Estimates for ideal, clean interfaces

Compound; Theory; Remark; Result
hexagonal MnAs(10-10)/tetragonal CaHCl(001) interface; ML-r2SCAN+rVV10; this method failed a lab check: work of separation; work of interfacial separation 0.29 J/m²
tetragonal TaO2(110)/cubic LiBr(100) interface; ML-r2SCAN+rVV10; this method failed a lab check: work of separation; work of interfacial separation 0.86 J/m²
P2/c Lu2WO6(001) on Fm-3m CaF2(110); ML-r2SCAN+rVV10; -; work of interfacial separation 1.81 J/m²
tetragonal AlGaAs2(100) [zincblende (110)]/orthorhombic LaFeO3(100) interface; ML-r2SCAN+rVV10; -; work of interfacial separation 2.03 J/m²
P63/mmc Ti2GaN(0001) on Fd-3m ZnAl2O4(110); ML-r2SCAN+rVV10; this method failed a lab check: work of separation; work of interfacial separation 2.66 J/m²
cubic Ra(100)/tetragonal SnO(001) interface; ML-r2SCAN+rVV10; this method failed a lab check: work of separation; work of interfacial separation 0.5 J/m²
ReB2(11−20) (rhenium diboride structure) with a Mg(0001) overlayer; ML-r2SCAN+rVV10; this method has passed no lab check, and failed one on pairs that react; work of separation (WoS) 2.97 J/m²
I4/mcm Mo5Si3(100) on I4/mmm Na2HgO2(110); ML-r2SCAN+rVV10; this method failed a lab check: work of separation; work of interfacial separation 2.14 J/m²